Estimates, from a fitted model

Columns: ML-estimated band-gap energy [electron volts]; ML-estimated thermal conductivity [W/(m K)]; ML-estimated volume per atom V₀ [Å³/atom]; ML-estimated Debye θ [K]
SnI1.9Cl0.1 2.50, 0.55, 37.5, 120
AlAgCl4 4.93, 0.472, 27.0, 150
LiCsSeO4 5.41, 1.26, 17.91, 240
La4NS3Br3 3.37, 1.22, 26.1, 220
Ga2Ba5Ge3Se6S8 2.64, 0.94, 27.2, 230
Y0.54Sc0.46VSe2O8 2.76, 1.71, 13.40, 360
Na2.55B0.45N (No. 191) 1.63, 6.0, 17.80, 360
K0.9Rb0.1LiSO4 7.72, 1.38, 14.17, 380
Eu0.7Er0.3VO4 3.23, 4.29, 13.68, 390
CoSb0.03As1.97 0.42, 10.2, 15.47, 460
Ir0.15C0.85O2 (No. 205) 2.61, 4.39, 13.45, 270
KGeGa3O7 4.74, 3.50, 13.32, 420
KNbTe2O7 3.70, 1.28, 16.00, 290
Zn2Cr2Ga4P4Se5 1.34, 3.95, 21.0, 290
HgAlAsS 1.48, 1.91, 23.3, 240
Ga3Te2.3Se0.7 1.53, 5.2, 28.5, 190
Cd0.5Zn0.5O0.69Se0.31 1.89, 4.15, 16.86, 270
In7Sb3P4 0.57, 6.6, 28.9, 240
P12RhSe16S3 2.03, 1.63, 25.8, 180
Nb2Pb2S7 1.11, 0.88, 22.2, 220
LiB3P2S10 3.36, 2.58, 20.9, 270
BaFe1.98Co0.02S3 0.14, 1.62, 21.9, 250
Ag2ZrS2O6F2 3.53, 0.85, 14.17, 250
FeErS3 0.79, 1.71, 19.21, 300
Cu3NaBa2O5 1.02, 2.05, 15.18, 320
BiNb0.7Ta0.3O4 2.96, 1.11, 13.60, 330
YLiCs2I6 4.14, 0.445, 42.4, 120
PbSe0.35S0.65 0.32, 1.38, 27.0, 180
Yb0.92Cr0.08Sb2S4 0.99, 0.90, 24.0, 220
Sn0.9Pd1.1N2 0.79, 32.1, 12.26, 400
RuSTe 0.84, 10.2, 18.13, 400
Ga3Gd3Li2O10 5.27, 2.91, 11.63, 450